These calculated values have been blurred a little, so none is exact

- monoclinic HfO2 (P21/c, No. 14), calcium–copper complex (Ca(Hf)–Cu(i)): approximate hybrid DFT (HSE06) E_bind for (Ca(Hf)-Cu(i))[+1] formed from Ca(Hf)[-1] + Cu(i)[+2] (positive if bound) 1.61 eV
- beta-Ga2O3 (C2/m, No. 12), lithium–silicon complex (Li(Ga)–Si(Ga)): approximate hybrid DFT (HSE06) E_bind for neutral defects (positive if bound) 3.72 eV
- α-quartz GeO2, phosphorus–vacancy complex (P(Ge)–V(Ge)): approximate hybrid DFT (HSE06) (remark: the host may rearrange around P_Ge–v_Ge(+1); P_Ge–v_Ge can rearrange into a lower defect; v_Ge can rearrange into a lower defect) E_bind for Fermi level at the host's own trapped hole's level (positive if bound) 1.29 eV
- 4H-SiC (P63mc), B on C's site next to Mg on Si's site: approximate hybrid DFT (HSE06) (remark: B_C–Mg_Si can rearrange into a lower defect) E_bind for (B(C)-Mg(Si))[-1] formed from B(C)[-1] + Mg(Si)[0] (positive if bound) 1.11 eV
- alpha-Al2O3, germanium–titanium complex (Ge(Al)–Ti(Al)): approximate hybrid DFT (HSE06) E_bind for (Ge(Al)-Ti(Al))[+1] formed from Ge(Al)[+1] + Ti(Al)[0] (positive if bound) 0.05 eV
- monoclinic ZrO2, oxygen divacancy (V(O)–V(O)): approximate hybrid DFT (HSE06) E_bind for (V(O)-V(O))[-1] formed from V(O)[-1] + V(O)[0] (positive if bound) 0.08 eV
- wurtzite GaN (P63mc), O on N's site next to interstitial F: approximate hybrid DFT (HSE06) (remark: F_i can rearrange into a lower defect) E_bind for EF at midgap (positive if bound) 0.63 eV
- CaF2 (Fm-3m), vacancy of Ca next to a vacancy of Ca: approximate hybrid DFT (HSE06) (remark: the host may rearrange around v_Ca–v_Ca(0); the host may rearrange around v_Ca(+1); a lower state of v_Ca(+1) may be missing) E_bind for Fermi level at the host's own trapped hole's level (positive if bound) -0.16 eV
- c-Si, germanium–cobalt complex (Ge(Si)–Co(i)): approximate hybrid DFT (HSE06) E_bind for EF at midgap (positive if bound) -0.1 eV
- Si2N2O (Cmc21), B on Si's site next to B on Si's site: approximate hybrid DFT (HSE06) E_bind for EF at midgap (positive if bound) -1.12 eV
- quartz (SiO2) (P3221, No. 154), carbon–nitrogen complex (C(O)–N(O)): approximate hybrid DFT (HSE06) (remark: C_O–N_O(+3) may not be converged; the host may rearrange around C_O–N_O(+3)) E_bind for (C(O)-N(O))[+3] formed from C(O)[+2] + N(O)[+1] (positive if bound) 2.32 eV